CrI (space group C2/m) / ML-DFT-HSE06 / predicted smallest direct gap: 1.65 eV
Cu₃Rh₂Pt (space group Cmmm) / ML-DFT-r2SCAN / formation energy with SOC: -0.02 eV per atom
Cu₃ZrF (space group Pm3̄m) / ML-r2SCAN+rVV10 / density ρ: 7.71 g/cm³
NbVZn₄ (space group F4̄3m) / ML-DFT-r2SCAN / imaginary part of the interband dielectric function at 3 eV: 18.0
WMoSe₂S₂ (space group P6̄m2), rhenium incorporated on the tungsten sublattice, at the chemical potential limit most favorable to the defect / ML-r2SCAN+rVV10 with HSE06 band edges (remark: further charges may be stable) / ΔEf(q = +1) with the Fermi energy at the VBM: -0.05 eV
Co2InAlTe4 (space group I-42m) / ML-r2SCAN+rVV10 and r2SCAN / hydrostatic d coefficient magnitude: 0.06 pC/N
B₂Bi (space group Fmmm) / ML-r2SCAN+rVV10 / ρλ along the most favorable axis: 10.9 ×10⁻¹⁶ Ω m²
P3̄m1 BaMg₂P₂ (101̄1) on top of Fd3̄m Si (110), fit 3 / ML-r2SCAN+rVV10 with HSE06 band edges / CBM of BaMg₂P₂ relative to Si: 0.01 eV
YGaO₃(112̄0) surface (space group P6₃cm) / ML-DFT-r2SCAN / occupied surface-state energy relative to the VBM: 0.302 eV
AcMgIn₂ (space group Pnma) / ML-DFT-r2SCAN / imaginary part of the interband dielectric function at 0.5 eV: 41.1
NaFeCr₄S₈ (space group F4̄3m) / ML-DFT-r2SCAN / vibrational Helmholtz energy A_vib at 1000 K: -297 meV atom⁻¹
Y₄Cu₃Sn₂W₃ (space group Ima2) / ML-DFT-r2SCAN / volume-normalized absorption cross section of a small nanosphere in water (700–1350 nm): 4.83 μm²/μm³